Surrogate-model predictions

Compound	Method	Remark	Ideal work of separation [J m-2]
Ag(100)/hexagonal CuAlO₂(10-10)	ML-predicted r2SCAN+rVV10	this method failed a lab check: work of separation	0.8